At the ML-r²SCAN with HSE06 band edges level, a phosphorus antisite on the silver site (PAg) in AgGa₄P₃Se₂ (space group P2) (remark: further charges may be stable) shows a (+/0) thermodynamic transition level above the valence band edge of 0.7 eV.
At the ML-DFT (r2SCAN) level, In₂WN₄ (space group P2₁/c) shows an ε_elec from r2SCAN of 6.8.
At the ML-r²SCAN+rVV10 level, a Li₂CaSiTe₄(001) slab (space group I4̄2m) shows a γ_surf of 0.4 J m-2.
According to ML-r²SCAN+rVV10, magnesium aluminate (100) [Fd3̄m]/cesium oxide (101̄4) [R3̄m] (remark: this method failed a lab check) has a work of separation (WoS) of 1.3 J m-2.
At the ML-DFT (r2SCAN) level, Sr in Cu at 450 K shows a GB segregation free energy of -2.0 eV.
According to ML-HSE06 with spin–orbit coupling, InₓGa₁₋ₓSb (x = 0.4375)/HgₓMg₁₋ₓSe (x = 0.0625), pseudomorphic on AlSb(110) (remark: this method failed a lab check) has a valence band offset Ev(first layer) − Ev(second layer) of 2.2 eV.
At the ML-hybrid DFT (HSE06) level, Hf4MoC5 (space group I4/m) shows an estimated band gap of 0.0 eV.
At the ML-r²SCAN+rVV10 level, CsNa₂VCl₈ (space group P1̄) shows an effective mass of electrons of 4 m_0.
According to ML-DFT (r2SCAN), Mn₄CoRhN₂ (space group P6₃/mmc) has a ħω_p of 2.5 eV.
According to ML-RPBE, a RbMo₆Te₇(101̄1) slab (space group R3̄) has a γ_surf of 0.1 J m-2.
According to ML-r²SCAN+D3, a-Ga₁₄Sb₁₆Te₇₀ (remark: a learned potential made the glass) has an estimated electronic gap not counting tail states of 1.0 eV.
At the ML-r²SCAN+rVV10 with HSE06 band edges level, Pbcn W2C(101) on Pnma Nd2S3(101) (remark: this method failed a lab check; 4f levels left out) shows an n-SBH of -0.2 eV.
At the ML-r²SCAN+rVV10 level, a-Ge₈Se₄₃Si₂₉Te₂₀ (remark: a learned potential made the glass) shows an elastic modulus of 16 GPa.
According to ML-r²SCAN+rVV10, a-N₃₁Ti₆₉ (density 3.486 g/cm³) (remark: a learned potential made the glass) has an elastic modulus of 371 GPa.
At the ML-HSE06 with spin–orbit coupling level, Zn₀.₄₃₇₅Mg₀.₅₆₂₅S₀.₆₈₇₅Te₀.₃₁₂₅/Hg₀.₃₁₂₅Zn₀.₆₈₇₅S₀.₉₃₇₅Se₀.₀₆₂₅, pseudomorphic on ZnSe(110) (remark: this method failed a lab check) shows a conduction band offset Ec(second layer) − Ec(first layer) of -1.1 eV.
According to ML-DFT (r2SCAN), one lithium and one magnesium atom with their lattice sites swapped in Li₂MgSiSe₄ (space group Pmn2₁) (charge: 0) has a formation energy of a close antisite pair of 0.5 eV.